Rough figures, taken from calculations and perturbed at random

Q: What does approximate HSE06 give for migration of interstitial Ca in GaSb (space group F-43m) (zinc-blende, charge +2)?
A: The migration barrier (in all three dimensions) is 1.69 eV.